Estimates for ideal, clean interfaces

Calculations on HfRu(111) [Pm-3m] on a Ta2AlC(0001) [P63/mmc] substrate with ML-r²SCAN+rVV10 yield an ideal work of separation (W_sep) of 5.09 J m-2.